Properties predicted by machine learning.

Task: estimate the ML-r2SCAN+rVV10 result for Ga(010) on ZrO2-ended BaZrO3(001) (cubic perovskite structure) (remark: this method failed a lab check).
Answer: Young contact angle θY 106 deg